Q: What does ML-r2SCAN give for melt-quenched amorphous Al<sub>2</sub>O<sub>3</sub>–HfO<sub>2</sub>–SrO–ZrO<sub>2</sub> (38.9 mol% Al<sub>2</sub>O<sub>3</sub>, 33.3 mol% HfO<sub>2</sub>, 15.3 mol% SrO, 12.5 mol% ZrO<sub>2</sub>) (remark: a learned potential made the glass)?
A: The static dielectric constant is 12.6.

Task: estimate the ML-r2SCAN result for WB<sub>2</sub>/H-terminated diamond(100).
Answer: specific interface energy γ<sub>i</sub> 2.78 J m-2

Q: What does ML-r2SCAN give for the Au_Ge–Ge_Au double antisite in FAuGe (P6<sub>3</sub>mc) (charge: 0)?
A: The close anti-site pair energy is 1.06 eV.

Task: estimate the ML-r2SCAN result for the (11-2) surface of Lu5VC4 (C2/m).
Answer: WF 3.22 eV

Task: estimate the ML-r2SCAN result for Y<sub>3</sub>IrGe<sub>2</sub> (Pnma).
Answer: unscreened plasma frequency 1.69 eV

Q: What does ML-r²SCAN with HSE06 band edges give for a fluorine substitutional on oxygen (FO) in LaNb<sub>7</sub>O<sub>12</sub> (P2<sub>1</sub>/c) (in the growth limit that most favours this defect) (remark: further charges may be stable)?
A: The defect formation enthalpy with the Fermi energy at midgap is 0.15 eV.

Q: What does ML-r²SCAN+rVV10 with HSE06 band edges give for Ibam SiS2(010) on Pm-3m BaSnO3(110), fit 2?
A: The valence band offset ΔE<sub>v</sub> (positive if lower in BaSnO<sub>3</sub>) is 0.74 eV.

Task: estimate the ML-HSE06 result for ordered Mg<sub>0.5</sub>Hg<sub>0.5</sub>Cl<sub>2</sub> (P2<sub>1</sub>/c).
Answer: estimated E<sub>gap</sub> 3.99 eV